These calculated values have been blurred a little, so none is exact.

In the case of I in Mo at 600 K, the free energy of segregation to grain boundaries from approximate DFT-r2SCAN is about -1.70 eV.
Estimated lowest energy found relative to the nearest pair (charge 0, 4.52 Å apart) for Mg on Ga's site next to Te on P's site in zinc-blende GaP (F-43m) (approximate DFT-r2SCAN): 0.25 eV.
The table lists the approximate DFT-HSE06 metastable transition level below conduction band (-2/-3) for the Sr-vacancy pair (Sr_{La}–V_{Al}) in rhombohedral LaAlO3 as about 4.2 eV.
When Se in a void on the film side of the a-Ti0.62(Si,Ge)0.38/Si0.5Ge0.5 interface (sample 4, site 1, coordinated by 4 Ti, 2 Ge and 1 Si) is treated with approximate HSE06 + spin-orbit coupling, the shift of the electron barrier is -0.2 eV.
We report the approximate r2SCAN (VASP, relaxed) shift of the electron barrier for the As-for-Ge substitution at plane 2, site 3 (1 Ge + 3 Si coordination) in a-Ti0.50(Si,Ge)0.50-on-Si0.5Ge0.5 contact sample 11 as -0.67 eV.
Density functional theory with approximate dielectric-dependent hybrid + spin-orbit coupling puts the hole barrier from the first layer into the second for the β-Al0.5Ga1.5O3–β-AlGaO3 heterointerface (substrate: β-Al0.5Ga1.5O3(010)) (remark: this method failed a lab check: barrier for holes) at 0.0 eV.
Entry for P-3m1 Hf2N2S(0001) on R-3m MgAl2Se4(0001): approximate r2SCAN+rVV10 with HSE06 band edges conduction offset (film less substrate) = about -0.57 eV.
The approximate DFT-HSE06 functional places the binding energy (positive if they attract) (between neutral defects) for the Ga-N pair (Ga_{Hf}–N_{O}) in monoclinic Hf1 O4 Zr1 (Pc, no. 7, ordered alloy) at about 2.30 eV.
Evaluating the binding energy (positive if they attract) (between neutral defects) for C on S's site next to N on S's site in 2H-MoS2 (P63/mmc) with approximate DFT-HSE06 gives about 0.5 eV.
For S migration by the vacancy mechanism in GaAs (F-43m, zinc-blende, on As's site, paired with a vacancy of As, charge +2) (remark: The guest and the vacancy have formal charges of one sign, so they may repel, and be kept together only by the definition), the migration barrier (in all three dimensions) expected from approximate DFT-HSE06 is about 2.2 eV.
In this work, the lowest energy found relative to the nearest pair (charge -1, 5.68 Å apart) for a Ga-vacancy complex (Ga_{Ge}–V_{Ge}) in Ge at the approximate DFT-r2SCAN level is about 0.18 eV.
The binding energy (positive if they attract) (between neutral defects) for the Al-Fe pair (Al_{Ga}–Fe_{Ga}) in Ga1 N1, according to approximate DFT-HSE06, is 0.2 eV.
